Machine-learning estimates for real and hypothetical materials (not first-principles results).

CsY(SeS<sub>3</sub>)Cl<sub>2</sub> [P2<sub>1</sub>/c, No. 14] by ML-r2SCAN and r2SCAN+rVV10 => static dielectric constant ε<sub>0</sub> 6.7
Cu<sub>2</sub>YF<sub>8</sub> [C2/m, No. 12] by ML-r2SCAN meta-GGA => shear modulus of elasticity 29.2 GPa
molybdenum [Im-3m, No. 229], La at infinite dilution by ML-r2SCAN meta-GGA => solution energy referenced to the solute's elemental chemical potential 3.39 eV
bilayer CrBr<sub>3</sub> by ML-r2SCAN+rVV10 (remark: this method failed a lab check) => W<sub>sep</sub> 0.202 J/m²
a-Si<sub>0.59</sub>Ti<sub>0.27</sub>Al<sub>0.14</sub>O<sub>1.93</sub> by ML-r2SCAN with HSE06's shift (remark: a learned potential made the glass; this method failed a lab check) => predicted optical band gap E<sub>g</sub> from the Tauc plot 4.64 eV
a-Zn<sub>0.7</sub>Al<sub>0.22</sub>In<sub>0.08</sub>O<sub>1.15</sub> by ML-r2SCAN+rVV10 (remark: a learned potential made the glass) => elastic modulus (E) 98 GPa
MnMgOSe [P2<sub>1</sub>/c, No. 14] by ML-HSE06 hybrid DFT => predicted band-gap energy 2.74 eV
platinum ditelluride [I4/mcm, No. 140], (100) face by ML-RPBE => RPBE ΔE<sub>ads</sub>(*C) 4.45 eV
interface between Sr<sub>3</sub>Hf and a-ZrO<sub>2</sub>, with 7 interfacial O atoms per nm² by ML-r2SCAN meta-GGA (remark: a learned potential made the glass; this method failed a lab check) => eWF 3.50 eV
Mg<sub>2</sub>V<sub>3</sub>O<sub>8</sub> [P6<sub>3</sub>mc, No. 186] by ML-r2SCAN meta-GGA => shear modulus of elasticity 65 GPa
CrMnP [Pnma, No. 62] by ML-r2SCAN meta-GGA => plasma frequency ω<sub>p</sub> 1.57 eV
1L GaS in contact with Re(0001) by ML-r2SCAN+rVV10 with HSE06 band edges (remark: this method failed a lab check) => n-type barrier height 0.67 eV
RbGd(SO<sub>4</sub>)<sub>2</sub> [P2/c, No. 13] by ML-r2SCANh => static dielectric constant ε<sub>0</sub> 7.2
RuZn<sub>3</sub> on top of diamond(110) by ML-r2SCAN meta-GGA => energy per unit interface area 4.11 J/m²
Fdd2 Sr<sub>3</sub>P<sub>4</sub>(010) deposited on Fm-3m LiCl(100) by ML-r2SCAN+rVV10 (remark: this method failed a lab check) => ideal work of separation 0.39 J/m²
Fe3Sr4 [Immm], (011) surface by ML-r2SCAN meta-GGA => work function Φ 2.51 eV
BaAgScS<sub>3</sub> [Cmcm, No. 63], Ag-on-Sc antisite, in the growth that favours it most by ML-r2SCAN with HSE06 band edges (remark: further charges may be stable) => ΔH<sub>f</sub> (E<sub>F</sub> = E<sub>VBM</sub> + E<sub>g</sub>/2) 0.22 eV
In0.125Ga0.875As0.875P0.125/In0.875Ga0.125As0.125P0.875 on Si0.25Ge0.75(001) by ML-HSE06+SOC (remark: this method failed a lab check) => band offset VBM(first layer) − VBM(second layer) 0.22 eV
a-Te<sub>0.92</sub>As<sub>0.08</sub> by ML-HSE06 hybrid DFT (remark: a learned potential made the glass) => predicted bandgap energy with band tails omitted 1.11 eV
amorphous Si47Hf33Ta20 oxide by ML-r2SCAN+rVV10 (remark: a learned potential made the glass) => mass per unit volume 5.41 g/cc
ZnBe<sub>3</sub>O<sub>4</sub> [Pmc2<sub>1</sub>, No. 26], Zn vacancy, in the growth that favours it most by ML-r2SCAN with HSE06 band edges (remark: further charges may be stable) => ΔH<sub>f</sub> (E<sub>F</sub> = E<sub>VBM</sub> + E<sub>g</sub>/2) 1.04 eV
NiSc3O6 [Ibca], (011) surface, from the bulk band edges by ML-r2SCAN+U => VBM depth below vacuum 5.86 eV
interface between Bi(0001) and ZnO(10−10) by ML-r2SCAN+rVV10 (remark: this method failed a lab check) => ideal work of separation 0.58 J/m²
Ga<sub>0.875</sub>Al<sub>0.125</sub>P/Ga<sub>0.375</sub>Al<sub>0.625</sub>P heterojunction (substrate: In<sub>0.25</sub>Al<sub>0.75</sub>As(001)) by ML-HSE06+SOC (remark: this method failed a lab check) => band offset VBM(first layer) − VBM(second layer) 0.29 eV